Machine-learning estimates, not calculations

ML-predicted HSE06 run on HfO2 (Pca21), W on the Hf sublattice and substitutional Be on the Hf site side by side finished: binding energy (positive if they attract) (Fermi level at mid-gap) = 1.2 eV
ML-HSE06 run on ZnTe (F-43m), Mo_Zn-Co_i complex finished: neutral complex dissociation energy = 0.77 eV
ML-estimated HSE06 run on zinc-blende GaAs (F-43m), nearest-neighbour pair of one As atom in place of a host Ga atom and In occupying one Ga site finished: binding energy, neutral complex from neutral partners = 0.08 eV
surrogate HSE06 run on tetragonal GeO2, B at a site normally held by Ge as a nearest neighbour of Ga on the Ge sublattice finished: binding energy (positive if they attract) (B_Ge(+1) + Ga_Ge(0) → B_Ge–Ga_Ge(+1)) = 0.88 eV
ML-estimated HSE06 run on β-Si3N4, substitutional I on the N site paired with Be at an interstitial site at nearest-neighbour distance (remark: shallow levels aren't counted) finished: E(+2/0) − E_VBM = 3.4 eV
estimated HSE06 run on zinc-blende InP (F-43m), O_P-Sr_In pair finished: binding energy with pair and constituents neutral = 2.49 eV
estimated HSE06 run on alpha-Al2O3 (R-3c), Sn on the Al site next to a Na_i interstitial finished: pair binding energy (Sn_Al(+1) + Na_i(+1) → Sn_Al–Na_i(+2)) = -0.35 eV
ML-HSE06 run on zinc-blende GaP, In occupying one Ga site next to the Co_i defect finished: reaction energy gain for In_Ga(0) + Co_i(0) → In_Ga–Co_i(0) = 0.08 eV
ML-HSE06 run on fluorite CeO2, Hf_Ce-Co_i complex finished: binding energy (Fermi level at mid-gap) = 0.52 eV
ML-predicted HSE06 run on bixbyite Sc2O3, Mo on Sc's site next to interstitial Cu finished: binding energy (positive if they attract) (between neutral defects) = 1.17 eV
estimated HSE06 run on Y2O3 (Ia-3), cadmium migration by the vacancy mechanism, bixbyite, on Y's site, paired with a vacancy of Y, charge -3 finished: migration barrier = 2.36 eV
ML-estimated HSE06 run on monoclinic ZrO2, C_O-O_i pair (remark: shallow levels aren't counted) finished: +4/+2 ionization level above the VBM = 2.6 eV
ML-estimated HSE06 run on HfZrO4 (Pc), Ti on the Zr site paired with interstitial H, an ordered alloy (remark: shallow levels aren't counted) finished: charge transition level (+2/+1) below the conduction band minimum = 5.1 eV
surrogate HSE06 run on InGaZnO4 (P2/m), Cd_Ga-Mn_Ga complex, an ordered alloy (remark: shallow levels aren't counted) finished: transition level for +1/0 relative to the VBM = 0.77 eV
estimated HSE06 run on tungstenite (WS2) (P63/mmc), Cl on S's site next to Ti on W's site finished: binding energy (positive if they attract) (Cl_S(+1) + Ti_W(-1) → Cl_S–Ti_W(0)) = 1.08 eV
ML-HSE06 run on rhombohedral LaAlO3, scandium substituting for lanthanum beside carbon on the aluminum site (remark: shallow levels aren't counted) finished: E(+3/+2) − E_VBM = 0.37 eV